# A fitted model's guesses for real and hypothetical materials (not first-principles results)

Calculations on CrO2(100) (P42/mnm) on top of AlF3(01-12) (R-3c) with ML-r2SCAN+rVV10 (remark: this method failed a lab check) yield a work of separation of 1.49 J/m².

Calculations on Cmcm ZrSi2(010) on Pm-3m RbAu(110) with ML-r2SCAN+rVV10 (remark: this method failed a lab check) yield a work of separation of 1.37 J/m².

Calculations on Pb3O4(110) (Pbam) on top of Cu3VSe4(100) (P-43m) with ML-r2SCAN+rVV10 (remark: this method failed a lab check) yield a work of separation of 0.62 J/m².

With ML-r2SCAN+rVV10, we obtain for Fm-3m HfN(100) on I41/amd ZrSiO4(100) (remark: this method failed a lab check) a work of separation of 1.47 J/m².

Calculations on Na2Se(111) (Fm-3m) on top of SrSiO3(11-1) (C2/c) with ML-r2SCAN+rVV10 (remark: this method failed a lab check) yield a work of separation of 0.49 J/m².

Calculations on Ti5Si3(10-10) (P63/mcm) on top of CaMg2As2(0001) (P-3m1) with ML-r2SCAN+rVV10 (remark: this method failed a lab check) yield a work of separation of 1.88 J/m².

Calculations on Ta4N5(001) (I4/m) on top of HfSi(210) (Pnma) with ML-r2SCAN+rVV10 (remark: this method failed a lab check) yield a work of separation of 2.18 J/m².

Calculations on PbI2(0001) (P63mc) [4H polytype] on top of InSe(0001) (P63/mmc), fit 2 with ML-r2SCAN+rVV10 (remark: this method failed a lab check) yield a work of separation of 0.17 J/m².

Calculations on CoGa3(001) (P42/mnm) on top of SiSe2(010) (Ibam) with ML-r2SCAN+rVV10 (remark: this method failed a lab check) yield a work of separation of 0.60 J/m².

Calculations on CdSe(110) (F-43m) on top of Pb2OClF(001) (Cmme) with ML-r2SCAN+rVV10 (remark: this method failed a lab check) yield a work of separation of 0.50 J/m².

With ML-r2SCAN+rVV10, we obtain for ZnGeN2(010) (Pna21) on top of TiN(100) (Fm-3m) (remark: this method failed a lab check) a work of separation of 2.00 J/m².

Calculations on Pn-3m Cu2O(111) on Fd-3m Ge(100), fit 4 with ML-r2SCAN+rVV10 (remark: this method failed a lab check) yield a work of separation of 1.69 J/m².